formula & symmetry & case & functional & ionisation energy [eV] \\
\hline
(100)-oriented AsIrSe surface & P2$_{1}$3, No. 198 & from the bulk band edges & ML-HSE06 & 6.01 \\